# Surrogate-model predictions (not calculations)

Within ML-r²SCANh, PdSn11O24 (P2_1) is found to have an estimated electronic band gap of 2.6 eV.
Rb5PH2 (Cmmm) was studied in ML-hybrid DFT (HSE06), where its estimated electronic band gap equals 1.2 eV.